Predictions of a model fitted to DFT for possibly hypothetical materials (not calculations):

orthorhombic Hg₂GeTe₃ in Imm2 by ML-HSE06 → predicted VBM–CBM gap 0.18 eV
tetragonal Cs₆ZrCu₃Cl₁₉ in I4mm by ML-HSE06 → predicted VBM–CBM gap 1.34 eV
orthorhombic FrP₂ClO₈ in C222₁ by ML-HSE06 → predicted VBM–CBM gap 5.20 eV
monoclinic LiTh₂Nb₃O₁₂ in C2/c by ML-HSE06 → predicted VBM–CBM gap 5.36 eV
orthorhombic bismuth oxyfluoride in Cmcm by ML-DD-r2SCANH → predicted VBM–CBM gap 4.48 eV
Ba2InUS6 in Pmn21 by ML-HSE06 → predicted VBM–CBM gap 2.15 eV
rhombohedral Zr₉Ta₄Al₈Sn₃ in R3 by ML-HSE06 → predicted VBM–CBM gap 0.00 eV
trigonal LaMo₂O₆ in P-31m by ML-HSE06 → predicted VBM–CBM gap 0.92 eV
orthorhombic N₂B in Pnma by an ML model of an optimally tuned hybrid → predicted VBM–CBM gap 4.37 eV
tetragonal Nb₂Pd₉Sb in P4/mmm by ML-HSE06 → predicted VBM–CBM gap 0.00 eV
Ga3Sc2Al3O12 in Ia-3d by ML-HSE06 → predicted VBM–CBM gap 5.47 eV
monoclinic Ag₂Ga₂GeO₆ in C2/m by ML-HSE06 → predicted VBM–CBM gap 2.53 eV